Estimated by a model fitted to DFT

| compound | symmetry | case | method | migration barrier [eV] |
|---|---|---|---|---|
| tin(IV) oxide | P42/mnm | carbon interstitial migration, rutile, q=+2 | estimated DFT-HSE06 | 1.24 |
| titanium | P63/mmc | oxygen–vacancy pair moving on the titanium sublattice, hcp | surrogate DFT-r2SCAN | 1.23 |
| gallium(III) antimonide | F-43m | silicon interstitial migration, zinc-blende, q=-2 | ML-estimated DFT-r2SCAN | 0.96 |
| elemental silicon | Fd-3m | nitrogen–vacancy pair moving on the silicon sublattice, diamond-cubic, q=-2 | ML-estimated DFT-r2SCAN | 2.5 |
| titanium(IV) carbide | Fm-3m | tungsten–vacancy pair moving on the carbon sublattice, rock-salt | ML-DFT-r2SCAN | 4.55 |
| zinc monosulfide | F-43m | bromine interstitial migration, zinc-blende, q=+3 | estimated DFT-r2SCAN | 1.12 |
| HfO2 | Pca21 | vanadium migration by the interstitial mechanism, polar orthorhombic, charge +3 | surrogate DFT-HSE06 | 2.63 |
| Ga2O3 | C2/m | Br migration by the vacancy mechanism, β-phase, on O's site, paired with a vacancy of O, charge +1 | ML-DFT-r2SCAN | 3.7 |
| aluminium arsenide | F-43m | gold interstitial migration, zinc-blende, q=+1 | surrogate DFT-r2SCAN | 0.43 |
| germanium | Fd-3m | phosphorus interstitial migration, diamond-cubic, q=+1 | ML-predicted DFT-r2SCAN | 0.44 |
| carborundum | F-43m | cadmium–vacancy pair moving on the carbon sublattice, 3C, q=0 | surrogate DFT-r2SCAN | 5.78 |
| scandium sesquioxide | Ia-3 | palladium interstitial migration, bixbyite, q=0 | ML-DFT-r2SCAN | 0.82 |